These calculated values have been blurred a little, so none is exact

1. monoclinic HfO2, nearest-neighbor pair of lutetium substituting for hafnium and substitutional aluminum on the hafnium sublattice: approximate HSE06 binding energy for E_F pinned at mid-gap -0.03 eV
2. Hf0.5Zr0.5O2 in hafnia's polar orthorhombic form, with Hf and Zr in alternate (001) planes, C on O's site next to La on Zr's site: approximate HSE06 (remark: the host may rearrange around C_O–La_Zr(+5); C_O–La_Zr(+5) may not be converged; the host may rearrange around C_O(+6); C_O(+6) may not be converged) charge-conserving binding energy for C_O(+6) + La_Zr(-1) → C_O–La_Zr(+5) 1.86 eV
3. monoclinic ZrO2, nearest-neighbour pair of the N_O substitutional defect and an extra F atom between lattice sites: approximate HSE06 (remark: N_O–F_i(+3) can rearrange into a lower defect; the host may rearrange around N_O–F_i(+3); N_O–F_i can rearrange into a lower defect; F_i can rearrange into a lower defect) stabilization energy of the pair in N_O(+4) + F_i(-1) → N_O–F_i(+3) 2.04 eV
4. 4H-SiC [P63mc], N_i interstitial beside substitutional As on the Si sublattice: approximate HSE06 (remark: N_i can rearrange into a lower defect) pair binding energy (As_Si(+1) + N_i(0) → As_Si–N_i(+1)) 0.47 eV
5. InGaZnO4 [P2/m], complex of Al on the Zn site and Si replacing a Ga atom, an ordered alloy: approximate HSE06 charge-neutral pair binding energy 0.19 eV
6. diamond cubic Si [Fd-3m], Ge on the Si sublattice as a nearest neighbour of Pt occupying one Si site: approximate HSE06 E_B (neutral) -0.23 eV
7. α-quartz SiO2, nearest-neighbor pair of a Cu interstitial and a B_Si substitution: approximate HSE06 (remark: the host may rearrange around B_Si–Cu_i(-2); the host may rearrange around Cu_i(-1)) complex binding energy, B_Si(-1) + Cu_i(-1) → B_Si–Cu_i(-2) 0.12 eV
8. wurtzite AlN [P63mc], substitutional Ti on the Al sublattice beside C on the N site: approximate HSE06 binding energy (positive if they attract) (between neutral defects) 3.14 eV
9. wurtzite GaN, O_N-V_Ga complex: approximate HSE06 binding energy associated with O_N(+1) + v_Ga(-3) → O_N–v_Ga(-2) 2.58 eV